Surrogate-model predictions for materials that may not exist.

ML-HSEsol predicts that CrVO4 (chromium vanadate) (space group P-1) (remark: without LO-TO splitting) has a highest zone-center phonon frequency of 950 cm⁻¹.
an ML model of the study of adsorption in HSE06+D4 (starting from r2SCAN+rVV10's structures) predicts that the Gd2AsCl3(1 0 0) surface (space group Pbcn) has an adsorption energy of CO by HSE06+D4 of -0.39 eV.
ML-DFT (r2SCAN) gives amorphous Ta55Al27Nb18 oxide (remark: a learned potential made the glass) a static dielectric constant of 15.1.
ML-r2SCAN+rVV10 predicts that Ba3Sr5Zn4Sb5P3 (space group C2/c) (at 300 kelvin) has an isotopically pure lattice thermal conductivity of 1.33 W/(m K).
ML-DFT-PBEsol predicts that V12Fe3Ni8Pd2 (space group P31m) has a shear modulus of 76 GPa.
ML-DFT (r2SCAN) predicts that the (101) surface of Cd2Sn2Sb3P (space group C2) has an ionization potential of 4.86 eV.
ML-r2SCAN, quasi-harmonic to first order predicts that Rh16Si3 (space group C2/c) has a mean linear thermal expansion at 300 K by r2SCAN of 8.6 10⁻⁶/K.
ML-DFT (r2SCAN) predicts that Mg3Pd3Zn2 (space group Immm) has a bulk modulus of 101 GPa.
ML-r2SCAN+rVV10 with HSE06 band edges gives monolayer SnO on Au(111) (remark: this method failed a lab check) an electron barrier of 1.49 eV.
ML-DD-RSH-CAM gives a missing P atom (v_P) in K2SrMgZnGeP4 (space group P-1) (remark: further charges may be stable) a transition level above valence band (+1/0) of 1.40 eV.
ML-r2SCAN+rVV10 gives AuAlTe2 (space group P1) a mean electron effective mass of 0.36 electron masses.
ML-DFT (r2SCAN) predicts that a film of crystalline RuTiC2 on hafnium oxide, interfacial oxygen 2 nm⁻² (remark: a learned potential made the glass; this method failed a lab check) has an effective work function of 4.10 eV.
ML-DFT (r2SCAN) gives the Ta(Be) alloy at 450 K a free energy of segregation to grain boundaries of -1.76 eV.
ML-r2SCAN+rVV10 with HSE06 band edges gives gold(001) on A-type sesquioxide-structured lanthanum oxide (0001) an electron barrier of 3.03 eV.
ML-DFT (r2SCAN) predicts that CaTiO3 (calcium titanate) (space group P-3m1) has a hole mass of 1.75 m_e.
ML-r2SCAN on a learned potential's paths gives Li migration by the interstitial mechanism in KLiMo3O10 (space group Pnma) (charge: 1, path: the easiest) a migration barrier of 0.51 eV.
ML-DFT (r2SCAN) gives Ca4Mg3Ga (space group Pmm2) a formation energy of -0.15 eV per atom.
ML-r2SCAN+rVV10 predicts that MgAu(100)/strontium pyrotantalate (010) (remark: this method failed a lab check) has a work of separation of 1.02 J/m².
ML-r2SCAN+rVV10 with HSE06 band edges gives the iridium ditelluride/1L hafnium diselenide junction (remark: this method failed a lab check) an electron barrier of 0.30 eV.
ML-hybrid DFT (HSE06) predicts that K2TaNbO6 (space group R3m) has an estimated band gap of 3.65 eV.
ML-DD-RSH-CAM gives F on Se's site in ScSe2 (space group C2/m) (remark: further charges may be stable) a transition level above valence band (+1/0) of 0.89 eV.
ML-r2SCAN+rVV10 with HSE06 band edges gives a Hg-on-Cd antisite (Hg_Cd) in HgCd2SeO2 (space group Cmc2_1) (growth conditions most conducive to defect formation) (remark: further charges may be stable) a formation energy with Fermi level in mid gap of 0.23 eV.
ML-r2SCAN+rVV10 gives monolayer SnS on Pd(100) a unrelaxed work of separation of 2.48 J/m².
ML-r2SCAN+rVV10 predicts that the Pr3SnTe2(1 0 -1) surface (space group C2/c) has a surface energy of 0.66 J/m².